# A fitted model's guesses for possibly hypothetical materials

crystal & symmetry & functional & formation energy per atom [eV per atom] \\
\hline
HfTiSF6 & P1 & ML-r²SCAN+U+rVV10 & -3.44 \\
Zn$_3$Rh$_2$Ni & #216 & ML-DFT (r2SCAN) & -0.33 \\